Machine-learning estimates:

Q: What does ML-r2SCAN give for orthorhombic Mo₂MgSc₃ (Cmcm)?
A: The logarithmic volume derivative of the magnetic moment is 2.45.

Task: estimate the ML-r2SCAN result for orthorhombic Al₃PtV₁₂ (Pmmm).
Answer: logarithmic volume derivative of the magnetic moment 8.77

Q: What does ML-r2SCAN give for tetragonal PdCoAl₂ (P4/mmm)?
A: The logarithmic volume derivative of the magnetic moment is 1.25.

Task: estimate the ML-r2SCAN result for tetragonal Pt₂Cu₉CrAl₂ (P4/m).
Answer: logarithmic volume derivative of the magnetic moment 0.62